# A fitted model's guesses for materials that may not exist

(130) TaWLiO₆ surface [Pbcn], from the bulk band edges
functional: ML-HSE
ionization energy: 9.28 eV